- Fr2Sr4Y2MoF20 (C2/c): ML-r2SCAN electron mass (along c) 8 m_e
- Cs1 Sc1 Te3 Zn1 (Cmcm): ML-r2SCAN+rVV10 electron mass (along c) 1.4 m_e